ML-PBEsol predicts that SrTaGaSiRh (space group P-62m) has a shear modulus of 45.8 GPa.
ML-r2SCAN gives the (310) surface of Pd2PtAg6 (space group C2/m) an adsorption energy of O by r2SCAN of 1.43 eV.
ML-r2SCAN+rVV10 predicts that a dilute Pt solute on P's site in P (space group Cmce) has a heat of solution from its element of 0.72 eV.
ML-HSE06 + SOC gives a Si0.21875Ge0.78125/Si0.9375Ge0.0625 heterostructure on Si0.96Ge0.04(001) (remark: this method failed a lab check) a hole barrier from the first layer into the second of 0.75 eV.
ML-r2SCAN and r2SCAN+rVV10 gives Ca4LaCuSiTe4 (space group R-3m) an electronic permittivity of 9.9.
ML-r2SCAN gives K3La2Sn5Pt6Rh4 (space group P2/m) a predicted band gap of 0.00 eV.
ML-r2SCAN gives K2NaLuF6 (space group Fm-3m) a hole mass of 6.4 m_e.
ML-r2SCANh predicts that Be12ThSi5O24 (space group P1) has a formation energy of -3.08 eV per atom.
an ML model of the study of adsorption in HSE06 (starting from r2SCAN's structures) predicts that the Mn3B8Mo (101) surface (space group P-1) has an adsorption energy of H by HSE06 of -0.65 eV.
ML-r2SCAN predicts that Ca5Ac2 (space group I4/mmm) has a formation energy of 0.03 eV per atom.
ML-HSE06 + SOC gives a Zn0.375Cd0.625Se/GaSb heterostructure on InP(001) (remark: this method failed a lab check) a hole barrier from the first layer into the second of -1.65 eV.
ML-r2SCAN gives a-Si0.73Al0.27O0.31N1.037 (remark: a learned potential made the glass) a static dielectric constant of 8.5.
ML-r2SCAN predicts that Ba2NbN3 (space group Ama2) has an electronic permittivity by r2SCAN of 5.86.
ML-r2SCAN predicts that a Sb3W/HfO2 stack (remark: a learned potential made the glass; this method failed a lab check) has an effective work function of 4.66 eV.
ML-r2SCAN+rVV10 gives Pd(001) on MoB2(01−12) (rhombohedral MoB2 structure) (remark: this method failed a lab check) a work of separation of 4.15 J/m².
ML-r2SCAN+rVV10 with HSE06 band edges predicts that the point defect Sb_Se in In3AsSe3 (space group Cm) (remark: further charges may be stable) has a transition level above valence band (0/-1) of 0.44 eV.